Machine-learning estimates (not calculations)

melt-quenched amorphous Zr-La-Hf-Mg-O (cation ratio Zr:La:Hf:Mg = 34:26:21:19) | ML-r²SCAN with HSE06's shift (remark: a learned potential made the glass; this method failed a lab check) | predicted E_Tauc: 5.3 eV
rhombohedral rubidium lead fluoride (RbPbF3) in R3c, No. 161 | ML-r²SCAN+rVV10 | shear modulus: 8 GPa
Ba3Sr on amorphous Al2O3 | ML-DFT-r2SCAN (remark: a learned potential made the glass; this method failed a lab check) | Φ_m,eff: 3.3 eV
amorphous Si67P23Ca10 oxide | ML-r²SCAN+rVV10 (remark: a learned potential made the glass) | tensile modulus: 59 GPa
amorphous Y70Hf18Bi12 oxide | ML-r²SCAN+rVV10 (remark: a learned potential made the glass) | density: 6.5 g cm⁻³
amorphous scandium-hafnium-boron (78 at.% Sc, 6 at.% Hf and 16 at.% B) | ML-DFT-r2SCAN (remark: a learned potential made the glass; the modulus is about 15% above a fully relaxed glass's) | tensile modulus: 60 GPa
monoclinic AuGeTeO6 in C2/c, No. 15 | ML-DFT-r2SCAN | static dielectric constant ε_0: 11
orthorhombic scandium thallium carbide (Sc9Tl3C2) in Amm2, No. 38 | ML-DFT-r2SCAN | resistivity ρ at 300 K: 94 μΩ cm